Surrogate-model predictions

According to ML-HSE06, the complex formed by interstitial nitrogen and a boron-on-hafnium substitution (N_{i}–B_{Hf}) in baddeleyite-type HfO2 (remark: shallow levels aren't counted) has a transition level above valence band (+4/+2) of 0.6 eV.
According to surrogate HSE06, Mo on Zr's site next to interstitial F in monoclinic ZrO2 (P21/c) (remark: shallow levels aren't counted) has a transition level above valence band (0/-1) of 3.53 eV.
At the ML-estimated HSE06 level, the complex formed by a hafnium-on-aluminum substitution and a beryllium-on-aluminum substitution (Hf_{Al}–Be_{Al}) in alpha-Al2O3 (R-3c) (remark: shallow levels aren't counted) shows a transition level above valence band (-1/-2) of 7.75 eV.
At the ML-predicted HSE06 level, interstitial F next to interstitial Na in alpha-quartz SiO2 (P3221) (remark: shallow levels aren't counted) shows a transition level above valence band (0/-2) of 7.52 eV.